## Pt4Zn3Ga (space group I4/mmm)
ML-r²SCAN results
reflectivity for light of wavelength 450 nm: 47.3 %

## Sr2Pd3CaGe4 (space group P-4m2)
ML-r²SCAN results
reflectivity for light of wavelength 450 nm: 40.0 %

## Ba4SBr4 (space group C2/m)
ML-r²SCAN+rVV10 results
reflectivity for light of wavelength 450 nm: 5.1 %

## Ca2InAgSn3Pd3 (space group I4/mmm)
ML-r²SCAN results
reflectivity for light of wavelength 450 nm: 41.8 %

## rhombohedral CaLaZnAl (space group R3m, #160)
ML-r²SCAN results
reflectivity for light of wavelength 450 nm: 59.2 %

## monoclinic BaLa5V6 (space group C2/m, #12)
ML-r²SCAN+rVV10 results
reflectivity for light of wavelength 450 nm: 57.9 %

## orthorhombic SiCd2 (space group Imma, #74)
ML-r²SCAN results
reflectivity for light of wavelength 450 nm: 60.6 %

## orthorhombic Zr4PtSi4 (space group Pmn2_1, #31)
ML-r²SCAN results
reflectivity for light of wavelength 450 nm: 45.8 %

## Sc2NiSi (space group P21/m)
ML-r²SCAN results
reflectivity for light of wavelength 450 nm: 45.7 %

## tetragonal C4W4Re3 (space group I4/mmm, #139)
ML-r²SCAN results
reflectivity for light of wavelength 450 nm: 50.5 %

## tetragonal Mg4Cr9Cu2Pd9 (space group P4/nmm, #129)
ML-r²SCAN results
reflectivity for light of wavelength 450 nm: 53.3 %

## hexagonal Y4C2SeS (space group P-6m2, #187)
ML-r²SCAN results
reflectivity for light of wavelength 450 nm: 27.3 %

## orthorhombic TiRh3Al2 (space group Cmmm, #65)
ML-r²SCAN results
reflectivity for light of wavelength 450 nm: 46.5 %

## tetragonal La6ScZn7Pd5Ru (space group P4/mmm, #123)
ML-r²SCAN results
reflectivity for light of wavelength 450 nm: 49.9 %

## tetragonal La2RhAgSi (space group P4/mmm, #123)
ML-r²SCAN results
reflectivity for light of wavelength 450 nm: 47.2 %

## AgIn8W2 (space group C2/m)
ML-r²SCAN results
reflectivity for light of wavelength 450 nm: 62.5 %

## orthorhombic Sr14ZnBi (space group Amm2, #38)
ML-r²SCAN results
reflectivity for light of wavelength 450 nm: 50.3 %

## Ti2WNi (space group P4/mmm)
ML-r²SCAN results
reflectivity for light of wavelength 450 nm: 53.3 %

## Mg4Ni2AlGe4 (space group C2/m)
ML-r²SCAN results
reflectivity for light of wavelength 450 nm: 52.9 %

## tetragonal Pd2AgBi (space group P4/mmm, #123)
ML-r²SCAN results
reflectivity for light of wavelength 450 nm: 57.6 %

## tetragonal NiCu12Au3 (space group P4/mmm, #123)
ML-r²SCAN results
reflectivity for light of wavelength 450 nm: 58.2 %

## orthorhombic YPd6Cu6 (space group Immm, #71)
ML-r²SCAN results
reflectivity for light of wavelength 450 nm: 53.7 %

## trigonal LaCo2Al2 (space group P31m, #157)
ML-r²SCAN results
reflectivity for light of wavelength 450 nm: 49.9 %

## tetragonal Cu4TeSe2O (space group I-4, #82)
ML-r²SCAN results
reflectivity for light of wavelength 450 nm: 26.5 %